Ti3SiNi10O18 in Cmm2, (010) facet by ML-r2SCAN+U → valence band maximum below the vacuum level 5.88 eV
Be2AlO2N in P2_1/c, (100) facet by ML-r2SCAN+rVV10 → valence band maximum below the vacuum level 5.73 eV
AuIn5Se8 in P-42m, (110) facet by ML-r2SCAN+rVV10 → valence band maximum below the vacuum level 5.67 eV
ordered In0.75Al0.25P in I-42m, (001) facet by ML-r2SCAN+rVV10 → valence band maximum below the vacuum level 5.20 eV